Compound  Space group  System  Method  Remark  Result
amorphous Al<sub>2</sub>O<sub>3</sub>–SiO<sub>2</sub>–La<sub>2</sub>O<sub>3</sub> (42.7 mol% Al<sub>2</sub>O<sub>3</sub>, 38.7 mol% SiO<sub>2</sub>, 18.5 mol% La<sub>2</sub>O<sub>3</sub>)  -  -  ML-r²SCAN+rVV10  a learned potential made the glass  formation energy per atom -3.31 eV/atom
C3H4KN3O4  C2/m  -  an ML model of an optimally tuned hybrid with spin-orbit coupling  -  estimated band gap 8.18 eV
ordered Sn<sub>0.75</sub>Ge<sub>0.25</sub>O  P4mm  -  ML-DFT (r2SCAN)  -  optical permittivity ε<sub>opt</sub> 7.08
Ti<sub>3</sub>Pt<sub>5</sub>/Si(111) contact, with Pt segregated at the interface  -  -  ML-r²SCAN with HSE06 band edges  this method failed a lab check  electron barrier height 0.65 eV
ScPd<sub>2</sub>Ga/Cd<sub>2</sub>SeTe(001) contact  -  -  ML-r²SCAN with HSE06 band edges  this method failed a lab check  electron barrier height -0.17 eV
Ba9Ca3Ru3O17  I4/mmm  -  ML-DFT (r2SCAN)  -  ΔH<sub>f</sub> -2.54 eV/atom
AgBaScTe<sub>3</sub>  Cmcm  -  ML-r²SCAN+rVV10  -  effective mass of electrons 0.67 m_0
amorphous SiO<sub>2</sub>–Ta<sub>2</sub>O<sub>5</sub>–MgO (61 mol% SiO<sub>2</sub>, 22 mol% Ta<sub>2</sub>O<sub>5</sub>, 17.1 mol% MgO)  -  -  an ML model of a learned potential  -  density ρ 4.26 g cm⁻³
SrTiO<sub>3</sub>/LaSc<sub>0.75</sub>Lu<sub>0.25</sub>O<sub>3</sub> heterostructure grown on Sr<sub>0.5</sub>Pb<sub>0.5</sub>TiO<sub>3</sub>(001)  -  -  an ML model of a dielectric-dependent hybrid + SOC  this method failed a lab check  E<sub>v</sub>(SrTiO<sub>3</sub>) - E<sub>v</sub>(LaSc<sub>0.75</sub>Lu<sub>0.25</sub>O<sub>3</sub>) -0.06 eV
Cu(110) contact to monolayer BiOBr  -  -  ML-r²SCAN+rVV10 with HSE06 band edges  this method failed a lab check  electron barrier height -0.58 eV
amorphous Zr<sub>0.84</sub>Ti<sub>0.16</sub>O<sub>1.08</sub>N<sub>0.61</sub>  -  -  ML-DFT (r2SCAN)  a learned potential made the glass  static relative permittivity ε<sub>r</sub> 29.2
H<sub>6</sub>MoO<sub>22</sub>P<sub>4</sub>Pt<sub>3</sub>  P2<sub>1</sub>2<sub>1</sub>2<sub>1</sub>  -  ML-hybrid DFT (HSE06)  -  estimated band gap 2.79 eV
amorphous Ti57Ge33Ni10 oxide  -  -  ML-r²SCAN+rVV10  a learned potential made the glass  density ρ 4.07 g cm⁻³
Cu<sub>7</sub>Rb<sub>2</sub>  P-3m1  -  ML-DFT (r2SCAN)  -  ħω_p 4.48 eV
HfNb<sub>2</sub>O<sub>7</sub>  Pnma  interstitial Hf  ML-hybrid DFT (HSE06)  further charges may be stable  (1+/0) defect level above the top of the valence band 3.96 eV
InP/In<sub>0.6875</sub>Al<sub>0.3125</sub>As heterostructure grown on Al<sub>0.875</sub>Ga<sub>0.125</sub>Sb(001)  -  -  ML-HSE06 + SOC  this method failed a lab check  E<sub>v</sub>(InP) - E<sub>v</sub>(In<sub>0.6875</sub>Al<sub>0.3125</sub>As) -0.17 eV